Machine-learning estimates, not calculations

[ML-predicted HSE] monoclinic HfO2 [P2_1/c], Mn interstitial defect adjacent to Cd replacing Hf (Mn_i–Cd_Hf): pair binding energy (positive if bound) for n-type limit, EF = Ec = -0.06 eV